Estimated by a model fitted to DFT

| Formula | Functional | Remark | Result |
|---|---|---|---|
| PdHg(111) [P4/mmm]/MgSe2(110) [Pa-3] stack | surrogate r²SCAN+rVV10 | this method failed a lab check: work of separation | work of separation per unit area 1.39 J/m2 |
| ZrRu(110) [Pm-3m]/CrO2(101) [P42/mnm] stack | surrogate r²SCAN+rVV10 | - | work of separation per unit area 3.78 J/m2 |
| Pt(111) [Fm-3m]/Ta3B2(110) [P4/mbm] stack | surrogate r²SCAN+rVV10 | - | work of separation per unit area 6.23 J/m2 |
| LaCuOS(001) [P4/nmm]/AgLaOS(102) [P4/nmm] stack | surrogate r²SCAN+rVV10 | - | work of separation per unit area 1.47 J/m2 |
| Na2O(110) [Fm-3m]/Ca3Ti2O7(100) [Cmc21] stack | surrogate r²SCAN+rVV10 | - | work of separation per unit area 0.84 J/m2 |
| MoO2(101) [P42/mnm]/Pd(111) [Fm-3m] stack | surrogate r²SCAN+rVV10 | - | work of separation per unit area 2.46 J/m2 |
| I41/amd HfSiO4(101) on P4/nmm Bi2OS2(001) | surrogate r²SCAN+rVV10 | - | work of separation per unit area 0.66 J/m2 |
| LaPO4(010) (monazite structure)/Sr(001) interface | surrogate r²SCAN+rVV10 | this method failed a lab check: a work of adhesion's change between two substrates | interface separation energy 0.64 J/m2 |
| ZrSi(010) [Cmcm]/PrCd(110) [Pm-3m] stack | surrogate r²SCAN+rVV10 | - | work of separation per unit area 2.15 J/m2 |
| Ta2GaC(0001) [P63/mmc]/Ru(0001) [P63/mmc] stack | surrogate r²SCAN+rVV10 | - | work of separation per unit area 6.02 J/m2 |
| BaMg2Bi2(0001) [P-3m1]/Li3P(0001) [P63/mmc] stack | surrogate r²SCAN+rVV10 | - | work of separation per unit area 0.88 J/m2 |
| ZrC(001) (rock salt structure)/Ni(111) interface | surrogate r²SCAN+rVV10 | this method has passed no lab check, and failed one on pairs that react | interface separation energy 3.15 J/m2 |